Estimates, from a fitted model

# ML-estimated thermal conductivity κ [W/m·K]; ML-estimated elastic modulus [GPa]; ML-estimated Debye temperature [K]; ML-estimated rigidity modulus [GPa]; ML-estimated melting point [K]
Ga0.88Yb0.12BO3: 7.8 220 630 83 1500
BeSnAs2 (I-42d): 10.9 100 350 43.4 1200
SrDyPbS3F: 1.05 80 250 32.4 1600
molybdenum(II) bromide: 1.74 21 130 8.0 770
CdSiSb2: 4.68 64 220 24.8 820
CoBiSCl2 (Cmcm): 1.00 46 190 17.8 860
ZnSi7: 17.2 140 540 58 1100
Cd0.93Mn0.07Te: 2.36 37 160 13.6 1200
BiS6Tl9: 0.419 27 120 10.3 760
BI (F-43m): 6.9 35 190 14.4 740
LiCaGa: 28.1 49 320 20.8 930
MnAsSe3 (R-3): 3.66 45 200 18.1 920
GdZn4B3O10: 2.67 120 440 44.5 1500
KPdF3: 4.43 63 310 24.7 1100
Sr2CoSO6: 2.33 110 400 42.5 1500
Ni2Ge3: 33.8 150 350 56 1100